Machine-learning estimates for possibly hypothetical materials (not calculations).

With ML-DFT-r2SCAN, we obtain for MgCu8Mo2O13 in P4mm a μ0M of 0.009 T.
Calculations on W2Co3Ir3 in P-6m2 with ML-DFT-r2SCAN yield a μ0M of 0.003 T.
Calculations on MgZr4Ru2In4 in P2/m with ML-DFT-r2SCAN yield a μ0M of 0.022 T.
Calculations on Zr2FeCuSn2 in R-3m with ML-r2SCAN+rVV10 yield a μ0M of 0.000 T.